# Properties predicted by machine learning

Q: What does ML-r2SCAN+rVV10 give for the (110) surface of KI (Pm-3m)?
A: The ionization potential is 5.45 eV.

Task: estimate the ML-r²SCAN result for Sc2ZrAl (P4/mmm).
Answer: formation energy -0.25 eV per atom

Task: estimate the ML-DFT-LDA result for a (111)-oriented surface of YNi₂Nb intermetallic (Fm-3m, no. 225).
Answer: work function 3.03 eV

Task: estimate the ML-r2SCAN with HSE06's shift result for amorphous aluminum lanthanum calcium oxide (La/(Al+La+Ca) = 0.16, Ca/(Al+La+Ca) = 0.02) (remark: a learned potential made the glass; this method failed a lab check).
Answer: estimated Tauc gap 6.23 eV

Task: estimate the ML-r²SCAN result for Ruddlesden–Popper Li₂SrTa₂O₇ (Cmcm, no. 63).
Answer: electronic permittivity by r2SCAN 4.25

Q: What does ML-HSE give for Ca2AsN3 (Cmc21)?
A: The estimated band gap is 3.78 eV.

Q: What does ML-r²SCAN give for CsTeOF5 (Pnc2)?
A: The mean electron effective mass is 1.05 electron masses.

Q: What does ML-r2SCAN with HSE06's shift give for a-Si–Sb–Te (22 at.% Si, 44 at.% Sb and 34 at.% Te) (remark: a learned potential made the glass; this method failed a lab check)?
A: The estimated Tauc gap is 0.49 eV.

Q: What does ML-r²SCAN give for a (20-1)-oriented surface of yttrium tungsten oxide (Y₅W₂O₁₂) (C2/m, no. 12)?
A: The ionization potential is 3.70 eV.

Q: What does ML-r²SCAN give for BaSrZnGa (F-43m)?
A: The formation energy is -0.28 eV per atom.

Task: estimate the ML-r²SCAN result for dysprosium rhenium oxide (Dy₂ReO₅) (P4/n, no. 85).
Answer: mean electron effective mass 1.58 electron masses

Task: estimate the ML-r²SCAN result for niobium manganese gallium carbide (NbMnGaC) (Cmme, no. 67).
Answer: formation energy -0.36 eV per atom

Task: estimate the ML-r²SCAN result for SrTa₂Si₄O₁₄ (P1, no. 1).
Answer: mean electron effective mass 3.7 electron masses

Task: estimate the ML-r²SCAN result for an amorphous SiO₂/HfO₂ stack with an oxide layer whose cations are 75% yttrium and 25% tantalum (remark: a learned potential made the glass; this method failed a lab check; the HfO2 is largely crystalline).
Answer: threshold shift -0.284 V

Task: estimate the ML-r2SCAN with HSE06 band edges result for a Sn_Rb center in rubidium tin oxide (Rb₄SnO₄) (P-1, no. 2) (growth conditions most conducive to defect formation) (remark: further charges may be stable).
Answer: formation energy with Fermi level in mid gap 0.63 eV

Task: estimate the ML-r²SCAN result for a (100)-oriented surface of hafnium titanium manganese phosphide (Hf₆Ti₄MnP₅) (I422, no. 97).
Answer: work function 3.88 eV

Task: estimate the ML-r2SCAN+rVV10 result for TmTl(110) (Pm-3m) on ZnS(110) (F-43m) (remark: this method failed a lab check).
Answer: work of separation 1.45 J/m²

Task: estimate the ML-r2SCAN+rVV10 result for a-Sn-Si-Ti-O (cation ratio Sn:Si:Ti = 84:12:4) (remark: a learned potential made the glass).
Answer: Young's modulus 117 GPa

Task: estimate the ML-r²SCAN result for Ba₄Cd₆As₂Se₄S₃ (P1, no. 1) (remark: without LO-TO splitting).
Answer: highest zone-center phonon frequency 279 cm⁻¹

Task: estimate the ML-r2SCAN+U on a learned potential's paths result for C migration by the vacancy mechanism in Si8C7ONH (P3m1) (charge: 3, path: the easiest).
Answer: migration barrier 3.35 eV

Task: estimate the ML model of a learned potential result for a-SiYLaON (20.6 at.% Si, 10.8 at.% Y, 6 at.% La, 55.1 at.% O and 7.5 at.% N).
Answer: density 4.04 g/cm³

Q: What does ML-r²SCAN give for calcium gallium niobium oxide (Ca₂GaNbO₆) (Cmc2₁, no. 36)?
A: The static dielectric constant is 15.9.

Q: What does ML-r²SCAN give for a (021)-oriented surface of Hf₃GaY intermetallic (Cmcm, no. 63)?
A: The surface energy is 1.69 J/m².

Q: What does ML-r2SCAN and r2SCAN+rVV10 give for CaYIn4Ga2AgSe12 (P21/m)?
A: The static dielectric constant is 15.7.

Q: What does an ML model of a learned potential give for a-Ge–Te–Se (18 at.% Ge, 13 at.% Te and 69 at.% Se)?
A: The density is 4.26 g/cm³.

Task: estimate the ML-r²SCAN result for Ba₂Ca₆AlB₃Rh₄O₂₀ (C2/c, no. 15).
Answer: estimated band gap 1.61 eV

Task: estimate the ML-HSE06 on a learned potential's paths result for bismuth vacancy diffusion in lanthanum bismuth oxide (La₃BiO₆) (R-3m, no. 166) (ion charge: 3, path: the easiest).
Answer: migration barrier 2.40 eV

Q: What does ML-r2SCAN+rVV10 give for monolayer α-In2Se3 (tetrahedral In down) on Ag(100)?
A: The unrelaxed work of separation is 0.56 J/m².

Q: What does ML-r2SCAN+rVV10 give for amorphous tantalum niobium oxide (Ta₀.₅₂Nb₀.₄₈O₂.₅) (remark: a learned potential made the glass)?
A: The density is 5.78 g/cm³.

Q: What does ML-r²SCAN give for Ba2Sr(BO3)2 (C2/m)?
A: The estimated band gap is 4.50 eV.

Q: What does ML-RPBE give for the (111) surface of ScCu4Al (F-43m)?
A: The adsorption energy of C by RPBE is 2.78 eV.

Q: What does ML-HSE06+SOC give for the InGaP (50% In)/InAlP (75% In) heterojunction, (001) orientation, at the in-plane lattice constant of GaAs (remark: this method failed a lab check)?
A: The electron barrier from the first layer into the second is 0.04 eV.